1. CaY$_2$Ag$_2$Sc$_7$ (R$\bar{3}$m, no. 166): ML-r2SCAN shear modulus 27.8 GPa